{"compound": "amorphous hafnium lead titanium oxide (Hf0.64Pb0.27Ti0.09O1.73)", "method": "ML-r2SCAN+rVV10", "remark": "a learned potential made the glass", "E_form [eV per atom]": -3.19}
{"compound": "LiTa3O8", "space_group": "P21/c", "method": "ML-DFT-r2SCAN", "average electron effective mass [m0]": 2.54}
{"compound": "Rb2As3(010)", "space_group": "#69", "method": "ML-DFT-r2SCAN", "surface energy per unit area [J/m2]": 0.18}
{"compound": "Zr2Ga/Si (110) Schottky contact", "method": "ML-r2SCAN with HSE06 band edges", "remark": "this method failed a lab check", "n-type barrier height [eV]": 0.31}
{"compound": "CsPrMgCd2S5", "space_group": "P3m1", "system": "Sr on Cs's site", "method": "ML-r2SCAN with HSE06 band edges", "remark": "further charges may be stable; 4f levels left out", "donor level (+1/0) above Ev [eV]": 2.66}
{"compound": "tetragonal CaMoO4 (001) with a pyrite-type PdSb2 (100) overlayer", "method": "ML-r2SCAN+rVV10", "remark": "this method failed a lab check", "interfacial work of separation [J/m2]": 0.30}
{"compound": "C14H9Cl2NO(201)", "space_group": "#4", "method": "ML-DFT-r2SCAN", "ionization potential [eV]": 5.61}
{"compound": "orthorhombic inverse perovskite Sr3SiO (100) with a sulvanite-type Cu3TaTe4 (100) overlayer", "method": "ML-r2SCAN+rVV10", "remark": "this method failed a lab check", "interfacial work of separation [J/m2]": 1.24}
{"compound": "Y8TaInSn3Pt14", "space_group": "#160", "method": "ML-DFT-r2SCAN", "predicted band gap Eg [eV]": 0.00}
{"compound": "Ba3Cu3Te4As7", "space_group": "#198", "system": "arsenic-on-barium antisite", "method": "ML-DFT-HSE06", "remark": "further charges may be stable", "acceptor level (0/−1) above Ev [eV]": 0.54}
{"compound": "K(110) on Sr-ended SrHfO3(010) (orthorhombic perovskite structure)", "method": "ML-r2SCAN+rVV10 with HSE06 band edges", "n-type barrier height [eV]": 1.70}
{"compound": "rhombohedral Bi2GeTe4 (0001) covered by face-centered cubic Pt (110)", "method": "ML-r2SCAN+rVV10 with HSE06 band edges", "remark": "this method failed a lab check", "n-type barrier height [eV]": -0.14}
{"compound": "BaSrGa2Se5", "space_group": "#14", "method": "ML-DFT-r2SCAN", "bulk modulus B0 [GPa]": 33.2}
{"compound": "IrO2 (110)/ML α-In2Se3 (tetrahedral In down)", "method": "ML-r2SCAN+rVV10", "unrelaxed work of separation W_sep [J/m2]": 1.08}
{"compound": "GeBi14Te7Se6(131)", "space_group": "#69", "method": "ML-RPBE", "Ead of O using RPBE [eV]": 0.65}
{"compound": "BiNbO4", "space_group": "#20", "method": "ML-DFT-r2SCAN", "shear elastic modulus [GPa]": 32.1}